Estimated by a model fitted to DFT

Within ML-estimated HSE06, In on Hf's site next to Te on O's site in HfO2 (Pca21) is found to have a binding energy (positive if they attract) (Fermi level at mid-gap) of 0.53 eV.